However they are worded, all statements below give machine-learned estimates of the named method's results, not calculations or measurements. Some random noise has been added.

For a Ti–Ta defect pair (Ti_In–Ta_i) in InP, estimated HSE gives the binding energy (positive = bound) for neutral pair from neutral constituents as 1.6 eV.
Method: estimated r²SCAN; property: segregation energy (energy change on moving the dopant from inside the semiconductor to its most stable interface site); structure: one carbon atom in place of a host Si atom at an interface site in the YCu2/Si(111) stack (remark: an idealized interface); value: about -0.2 eV.
Based on estimated r2SCAN+rVV10, the relaxed separation work for HfO2(101) (tetragonal zirconia type) covered first with hydrogen at 13.4 atoms per nm² and then with Ir(111) (remark: this method failed a lab check: a work of adhesion's change between two substrates) is estimated at 0.8 J/m2.
When the Au_i defect sitting between the IrSi film and the Si(110) surface (remark: an idealized interface) is treated with estimated r²SCAN, the segregation energy is -1.8 eV.
Based on estimated HSE, the pair binding energy (neutral defects, energy released on pairing) for aluminum-site sodium neighboring a boron interstitial in θ-aluminum oxide is estimated at 8.87 eV.
If estimated HSE is used for the Bi-Ni pair (Bi<sub>Ga</sub>–Ni<sub>i</sub>) in zinc-blende GaAs (F-43m, no. 216), the resulting binding energy (neutral pair from neutral constituents, > 0 is attractive) is 0.5 eV.
Checked the estimated r²SCAN interface segregation energy (lowest-energy interface site minus semiconductor bulk site) for an interface between CuTe (relaxed from COD 1526237) and Si(100) containing substitutional boron (remark: an idealized interface) and got about -0.9 eV.
At the estimated r²SCAN level, the relaxed work of separation (impurity left on the energetically preferred surface) for the In(101)/Co2Si-type Ni2Si(210) interface with sulfur at 3.2 atoms per nm² (remark: not checked against measurements) is about 0.9 J/m2.
Checked the estimated HSE binding energy (positive if they attract) (between neutral defects) for a defect pair of substitutional Mo and substitutional S (Mo_Ge–S_Ge) in diamond-cubic germanium (Fd-3m) and got about 1.97 eV.
Method: estimated r²SCAN; property: interfacial segregation energy; structure: the Li_i defect located at the Si(100)/Hf2Pd boundary (remark: an idealized interface); value: -0.9 eV.
According to estimated HSE, the binding energy of the complex for neutral pair from neutral constituents (energy cost of separating the pair) for the Ag-Cr pair (Ag_{i}–Cr_{i}) in elemental silicon (Si) equals 0.30 eV.
Based on estimated r²SCAN, the dopant segregation energy (positive if the dopant prefers the semiconductor interior to every interface site) for arsenic on a host lattice site at an interface site in the Yb3Ge5/Si(111) stack (remark: an idealized interface) is estimated at -0.81 eV.
With estimated r2SCAN+rVV10, the relaxed interfacial work of separation for Mo(110) in contact with ZrO2(210) (polar orthorhombic hafnia type) across an interface containing chlorine at an areal density of 7.8 nm^-2 (remark: this method failed a lab check: a work of adhesion's change between two substrates) is about 0.48 J/m2.
When an interstitial platinum atom at the interface of amorphous Y0.8Sr0.2O1.4 on Si(100) (remark: an idealized interface; a learned potential made the glass) is treated with estimated r²SCAN, the segregation energy (energy change on moving the dopant from inside the semiconductor to its most stable interface site) is about -0.53 eV.
